Surrogate-model predictions

With ML-predicted r2SCAN+rVV10, we obtain for TiNiSn (110)/RuSe2 (100) a work of separation of 2.4 J/m².